Approximate values from a learned model for possibly hypothetical materials (not calculations).

crystal & symmetry & system & functional & phonon thermal conductivity parallel to c [W m-1 K-1] \\
\hline
orthorhombic Ca₄BeZnSb₄ & Cmc2₁, no. 36 & T = 300 K & ML-r²SCAN+rVV10 & 1.37 \\